Surrogate-model predictions

At the ML-r2SCAN+rVV10 level, face-centered cubic Au (100) on top of rhombohedral Ba3Nb2O8 (0001) (remark: this method failed a lab check: work of separation) shows a work of separation of 0.44 J/m².
According to ML-r2SCAN+rVV10, I4/mcm Zr2Ni(110) on Fm-3m Th(111) has a work of separation of 2.73 J/m².
At the ML-r2SCAN+rVV10 level, face-centered cubic Ac (100) on top of tetragonal BiOCl (001) (remark: this method failed a lab check: work of separation) shows a work of separation of 0.9 J/m².
According to ML-r2SCAN+rVV10, bct In (001) on top of cubic LaMg (100) has a work of separation of 2.05 J/m².
At the ML-r2SCAN+rVV10 level, trigonal Sm2O2S (0001) on top of rhombohedral RbErO2 (0001) shows a work of separation of 0.11 J/m².
At the ML-r2SCAN+rVV10 level, 4H SiC(11-20) on Cmc21 Ca3Ti2O7(110) shows a work of separation of 2.03 J/m².
According to ML-r2SCAN+rVV10, cubic ErSb (100) on top of cubic TiN (100) has a work of separation of 1.18 J/m².
At the ML-r2SCAN+rVV10 level, cubic HoTl (111) on top of trigonal Ti2O (0001) shows a work of separation of 3.07 J/m².
At the ML-r2SCAN+rVV10 level, rutile-type IrO2 (110) on top of cubic Ir3Ge7 (100) shows a work of separation of 2.6 J/m².
According to ML-r2SCAN+rVV10, fluorite-type PtIn2 (111) on top of hexagonal Cr2AlC (0001) has a work of separation of 2.87 J/m².
At the ML-r2SCAN+rVV10 level, P-3m1 Co2AlSi2(0001) on Pm-3m YbIn(111) shows a work of separation of 2.48 J/m².
At the ML-r2SCAN+rVV10 level, R-3c Ga2O3(0001) on F-43m AlSb(111)A shows a work of separation of 1.83 J/m².
According to ML-r2SCAN+rVV10, Be (0001)/rock salt-type MgO (110) (remark: this method failed a lab check: a work of adhesion's change between two substrates) has a work of separation of 1.79 J/m².
At the ML-r2SCAN+rVV10 level, Fd-3m SrPd2(110) on R-3m KYS2(10-14) (remark: this method failed a lab check: work of separation) shows a work of separation of 1.22 J/m².
At the ML-r2SCAN+rVV10 level, P63/mmc Zr(0001) on P-3m1 Ag2F(01-11) shows a work of separation of 3.7 J/m².
According to ML-r2SCAN+rVV10, 3C-Ag (110) on top of orthorhombic ZnSiN2 (010) (remark: this method failed a lab check: work of separation) has a work of separation of 1.1 J/m².